Estimates from a network trained on simulations for possibly hypothetical materials (not first-principles results):

Calculations on glassy Mo84N16 (mass density 2.467 g cm⁻³) with ML-r²SCAN+rVV10 (remark: a learned potential made the glass) yield a Young's modulus of elasticity of 230 GPa.

With ML-r²SCAN+rVV10, we obtain for glassy 55.1SiO2·32.6ZrO2·12.4B2O3 (remark: a learned potential made the glass) a Young's modulus of elasticity of 65 GPa.

Calculations on glassy Sb39Te31Se30 with ML-r²SCAN+rVV10 (remark: a learned potential made the glass) yield a Young's modulus of elasticity of 20.2 GPa.

With ML-r²SCAN+rVV10, we obtain for glassy 84MgO·16HfO2 (remark: a learned potential made the glass) a Young's modulus of elasticity of 132 GPa.

With ML-r²SCAN+rVV10, we obtain for amorphous Co95Si5 oxide (remark: a learned potential made the glass) a Young's modulus of elasticity of 107 GPa.

With ML-r²SCAN+rVV10, we obtain for amorphous Si82Mg18 oxynitride with 31% N (remark: a learned potential made the glass) a Young's modulus of elasticity of 123 GPa.

With ML-r²SCAN+rVV10, we obtain for amorphous Zr49Ta35Al16 oxide (remark: a learned potential made the glass) a Young's modulus of elasticity of 121 GPa.

Calculations on amorphous Na45N50H5 at 2.816 g/cm³ with ML-r²SCAN+rVV10 (remark: a learned potential made the glass) yield a Young's modulus of elasticity of 116 GPa.

Calculations on amorphous Te62Zr19Ni19 oxide with ML-r²SCAN+rVV10 (remark: a learned potential made the glass) yield a Young's modulus of elasticity of 55 GPa.

Calculations on amorphous Si28Ag21In5S46 with ML-r²SCAN+rVV10 (remark: a learned potential made the glass) yield a Young's modulus of elasticity of 42.1 GPa.

Calculations on glassy Si9B77N14 (mass density 2.609 g cm⁻³) with ML-r²SCAN+rVV10 (remark: a learned potential made the glass) yield a Young's modulus of elasticity of 331 GPa.

Calculations on glassy 52.7CaO·39.8ZrO2·7.5P2O5 with ML-r²SCAN+rVV10 (remark: a learned potential made the glass) yield a Young's modulus of elasticity of 87 GPa.

Calculations on amorphous Ni42La26B20Si12 oxynitride with 5% N with ML-r²SCAN+rVV10 (remark: a learned potential made the glass) yield a Young's modulus of elasticity of 77 GPa.

Calculations on glassy In51Sb14Se35 with ML-r²SCAN+rVV10 (remark: a learned potential made the glass) yield a Young's modulus of elasticity of 38.0 GPa.

With ML-r²SCAN+rVV10, we obtain for glassy Ge49Se28S23 (remark: a learned potential made the glass) a Young's modulus of elasticity of 32.7 GPa.

Calculations on glassy 55.1HfO2·19.8Ta2O5·25.1SiO2 with ML-r²SCAN+rVV10 (remark: a learned potential made the glass) yield a Young's modulus of elasticity of 103 GPa.